About these data: all values are estimated by a machine-learned model of the named method and are neither calculated nor measured. Some random noise has been added.

What does ML-r2SCAN+rVV10 give for the relaxed work of separation (impurity left on the energetically preferred surface) of the In(101)/Al-ended V2AlC(0001) (211 MAX structure) interface with S at a coverage of 1/4 ML (remark: this method has passed no lab check, and failed one on pairs that react)? 0.7 J/m2.
Based on ML-r2SCAN, the relaxed work of separation (cost per unit area of detaching the film, with the impurity on the more favourable face) for the Ag(111)-on-calcium hexaboride-type YB6(111) interface carrying C at a dose of 4.6e14 cm^-2 (remark: not checked against measurements) is estimated at 1.1 J/m².
At the ML-r2SCAN+rVV10 level, the work of adhesion (energy per area to part the interface into relaxed surfaces, leaving the impurity where the energy is lower) for an interface holding B at 6.3 atoms per nm² between Tl(0001) and ζ-Fe2N-type W2C(101) (remark: this method has passed no lab check, and failed one on pairs that react) is about 1.62 J/m2.
What does ML-r2SCAN give for the relaxed work of separation of a layer of Mg(0001) on a substrate of Sc2O3(110) (bixbyite structure) with O at 1 monolayer coverage sandwiched between them (remark: not checked against measurements)? 1.46 J/m2.
Result for a layer of Ta(110) on a substrate of SrF2(111) (fluorite structure) with an amount of C equivalent to 0.33 ML sandwiched between them (remark: not checked against measurements), ML-r2SCAN level, relaxed work of separation: 0.7 J/m2.
According to ML-r2SCAN, the relaxed separation work (lower of the values for leaving the impurity on the film or on the substrate) for HfO2(001) (tetragonal zirconia structure) coated with Al(111), with Cr at a coverage of 0.17 ML at the boundary (remark: not checked against measurements) equals 0.8 J/m².
For the work of separation (relaxed, with the impurity staying on whichever surface gives the lower energy) of an overlayer of Zn(0001) on V-ended A15-type V3Si(111) with Cl impurities at 5.3e14 cm⁻² at the buried interface (remark: this method has passed no lab check, and failed one on pairs that react), ML-r2SCAN+rVV10 yields 0.5 J/m2.
We consider Bi(0001) on W-ended tungsten carbide-type WC(0001) with 2.00 ML of N between them (remark: this method has passed no lab check, and failed one on pairs that react), for which the ML-r2SCAN+rVV10 work of adhesion (energy per area to part the interface into relaxed surfaces, leaving the impurity where the energy is lower) is 0.7 J/m2.
Entry for a film of Fe(110) on baddeleyite-type ZrO2(001) with Mn impurities at 7.5e14 cm⁻² at the interface (remark: this method failed a lab check: a work of adhesion's change between two substrates): ML-r2SCAN+rVV10 relaxed film-substrate work of separation = 2.5 J/m².
Evaluating the work of separation (relaxed, with the impurity staying on whichever surface gives the lower energy) for an interface holding a sheet density of 3.2e14 C atoms per cm² between Al(001) and C49-type TiSi2(001) (remark: this method has passed no lab check, and failed one on pairs that react) with ML-r2SCAN+rVV10 gives about 2.1 J/m².
In the case of an interface holding 1.3e15 F atoms per square centimetre between Sn(100) and ZrSiO4(100) (zircon structure) (remark: this method failed a lab check: a work of adhesion's change between two substrates), the work of separation (relaxed separated slabs minus the joined interface, per unit area, with the impurity on its preferred side) from ML-r2SCAN+rVV10 is about 0.9 J/m2.
We report the ML-r2SCAN+rVV10 interfacial work of separation (both surfaces relaxed, impurity retained by the one that binds it more strongly) for the TiN(001)/V2C(110) (ζ-Fe2N structure) stack with 7.3e14 atoms/cm² of S between the layers (remark: this method has passed no lab check, and failed one on pairs that react) as 0.89 J/m2.
Estimated interfacial work of separation for the interface between Pt(001) and rock salt-type LiCl(001) containing 5.8 C atoms per square nanometre (remark: this method failed a lab check: a work of adhesion's change between two substrates) (ML-r2SCAN+rVV10): 0.5 J/m2.
ML-r2SCAN+rVV10 | the Pt3Sn(111)/V-ended aluminium diboride-type VB2(0001) boundary decorated with 6.0e14 Al atoms per square centimetre (remark: this method has passed no lab check, and failed one on pairs that react) | work of separation (relaxed, with the impurity staying on whichever surface gives the lower energy) | about 4.45 J/m2
